Estimates, from a fitted model

ML-estimated formation enthalpy [eV/atom]:
Cu12As4O13: -0.9
Ba2Dy2Te4PdO14: -2.2
orthorhombic Lu2BaO4 (Pnma): -3.6
ordered Li0.5Na1.5O: -1.6
TiGe: -0.68
H3LiO: -0.9
CuCoCrSe4: -0.45
LiTe2Br: -0.71